Learned estimates of DFT results for materials that may not exist (not first-principles results).

Mn$_{8}$Rh$_{13}$Sb$_{8}$ [No. 119] by ML-r²SCAN -> Young's modulus 171 GPa
Zn$_{4}$Cr$_{7}$S$_{3}$O$_{24}$ [No. 4] by ML-r²SCAN+U -> gap slope with pressure 7 meV/GPa
NiSi$_{3}$P$_{4}$ [No. 121], at 300 K by ML-r²SCAN -> median speed (heat carriers) 4.11 km/s
Sc$_{6}$As$_{3}$SbS$_{2}$ [No. 12] by ML-r²SCAN -> resistivity times mean free path along best axis 18.4 ×10⁻¹⁶ Ω m²